Approximate values from a learned model for possibly hypothetical materials (not simulated directly):

ZnO-doped SiO2 glass (24 mol% ZnO) | ML-r²SCAN+rVV10 (remark: a learned potential made the glass) | density 2.71 g/cc
amorphous Si68Sc32 oxide | an ML model of a learned potential | density 2.59 g/cc
LaTe on top of InAlAs2(001) | ML-r2SCAN | interface energy 0.06 J m⁻²
Al2O3-SiO2-HfO2 glass (molar ratio 37:42.5:20.5) | ML-r²SCAN+rVV10 (remark: a learned potential made the glass) | energy of formation ΔEf -3.19 eV/atom
Sr3P2O8(01-15) (R-3m)/LaNbO4(22-1) (C2/c) interface | ML-r²SCAN+rVV10 with HSE06 band edges | barrier height for holes going from Sr3P2O8 to LaNbO4 -0.44 eV
Ag(111) (Fm-3m)/V2O5(001) (P2_1/m) junction | ML-r²SCAN+rVV10 (remark: this method failed a lab check) | work of separation 0.96 J m⁻²
C14H14N4O7 (No. 4) | ML-r²SCAN and r²SCAN+rVV10 | high-frequency dielectric constant 3.01
La2O3-SrO glass (molar ratio 49.3:50.7) | ML-r²SCAN with HSE06's shift (remark: a learned potential made the glass; this method failed a lab check) | estimated Tauc gap 4.50 eV
Pt(001)/TaN-terminated ε-Fe2N-type Ta2N(11−21) | ML-r²SCAN+rVV10 (remark: this method failed a lab check) | work of separation 5.19 J m⁻²
BaNbO2N (No. 144) | ML-r²SCANh | ΔHf -2.56 eV/atom
amorphous Sn70Zn17Hf8Ag5 oxide | ML-r²SCAN+rVV10 (remark: a learned potential made the glass) | E-modulus 123 GPa
NiPdAgIn (No. 216), (311) face | ML-r²SCAN+rVV10 | work function φ 4.43 eV
La7Zr3Sb4As8 (No. 129) | ML-HSE06 | estimated band gap 0.00 eV
Te78Ge22 glass | ML-HSE06 (remark: a learned potential made the glass) | estimated band gap excluding tail states 1.24 eV
Ca4InSi3 (Pmm2) | ML-r2SCAN | estimated band gap 0.00 eV
Mn4Pd5Zn (No. 123) | ML-r2SCAN | plasma energy 3.06 eV
AuWNi14 (No. 123) | ML-r2SCAN | plasma energy 3.02 eV
LiSc(TeO3)2 (No. 146) | ML-r2SCAN | ΔHf -1.94 eV/atom
Mo, Te in dilute solid solution | ML-r2SCAN | solution enthalpy referenced to the pure solute element 1.59 eV
Ti(0001)/α-MoB-type MoB(110) | ML-r²SCAN+rVV10 (remark: this method failed a lab check) | work of separation 4.98 J m⁻²
amorphous B25Al48H22Si5 at 1.457 g/cm³ | ML-r²SCAN+rVV10 (remark: a learned potential made the glass) | energy of formation ΔEf 0.09 eV/atom
AsS2 (C2) | ML-r²SCAN+rVV10 | effective mass of electrons 0.72 m_e
Mg2Mn2Ge3Pd9 (No. 197) | ML-r2SCAN | plasma energy 3.35 eV
F-43m AgI(110) on Pnma TiSi(110), fit 2 | ML-r²SCAN+rVV10 (remark: this method failed a lab check) | work of separation 1.00 J m⁻²
Hf3Mn2Si3 (No. 63), (111) face | ML-PBEsol | surface energy σ 2.45 J m⁻²
ordered Hf0.2Zr0.8Ru (No. 123) | ML-r2SCAN | ΔHf -0.76 eV/atom
Li4V2Cu5Hg (No. 160) | ML-r2SCAN | shear modulus μ 35.2 GPa
Tl(0001)/orthorhombic perovskite-type LaGaO3(010) | ML-r²SCAN+rVV10 with HSE06 band edges | Schottky barrier height for electrons 2.57 eV
ZrTi6Cu4Sn6Sb2 (P-6m2) | ML-r²SCAN+rVV10 | bulk elastic modulus 113 GPa
a-SiO2/(La,Sc)Ox/a-HfO2 (La:Sc = 75:25 in the interlayer) | ML-r2SCAN (remark: a learned potential made the glass; this method failed a lab check; the HfO2 is largely crystalline) | change in threshold voltage -0.540 V
C8H8I2RuN2O2 (No. 15) | ML-r²SCAN+rVV10 (remark: without LO-TO splitting) | highest optical phonon frequency at Γ 3397 cm⁻¹
U2RhIn8 (No. 123) | ML-r2SCAN | shear modulus μ 43.0 GPa